Estimates, from a fitted model

Just to confirm, the room-temperature ML-estimated C_11 of NbP2 (P6222) is 320 gigapascals.
For comparison, Ni0.18Au0.82 has an ML-estimated elastic constant C11 of 190 GPa.